crystal  symmetry  system  method  remark  result
Fe5 Li4 Mg2 O12  C2/c  -  ML-GW (G0W0 from r2SCAN)  -  estimated E_gap 1.30 eV
Cu3 O4 Ta1(100) surface  I23  from the bulk band edges  ML-r2SCAN+U  -  ionization potential (IP) 5.15 eV
In₀.₅Ga₀.₅As₀.₀₆₂₅Sb₀.₉₃₇₅/In₀.₁₂₅Al₀.₈₇₅As₀.₁₈₇₅Sb₀.₈₁₂₅ heterostructure on GaSb(110)  -  -  ML-HSE06+SOC  this method failed a lab check  valence band offset ΔEv (positive if lower in In₀.₁₂₅Al₀.₈₇₅As₀.₁₈₇₅Sb₀.₈₁₂₅) 0.61 eV
As2 Se7 Si1  P1̄  -  ML-r2SCAN+rVV10  -  G 7.2 GPa
CaSnSb2S6  C2/c  -  ML-DD-r2SCANH  -  estimated E_gap 1.76 eV
C₂H₇MnO₈P  P2₁/c  -  ML-r2SCAN+U+rVV10  -  estimated E_gap 3.99 eV
Ba3 Gd2 Ir1 O9  P3̄m1  -  ML-r2SCANh  without LO-TO splitting  highest Γ-point phonon frequency 783 cm-1
monolayer Bi2Se3 on W(100)  -  -  ML-r2SCAN+rVV10 with HSE06 band edges  this method failed a lab check  n-type SBH -0.48 eV
Zn(0001) on SnO2-ended BaSnO3(001) (cubic perovskite structure)  -  -  ML-r2SCAN+rVV10 with HSE06 band edges  -  n-type SBH -0.11 eV
Fe1 La1 O6 Sr1 Ta1  C2  -  ML-r2SCAN  -  G 59 GPa
Ni5Ga3  Immm  (001) surface  ML-r2SCAN  -  E_vac − EF 4.58 eV
Sn₃Cr gate electrode on a-HfO₂  -  -  ML-r2SCAN  a learned potential made the glass  work per unit area to separate the interface without relaxation 0.57 J m-2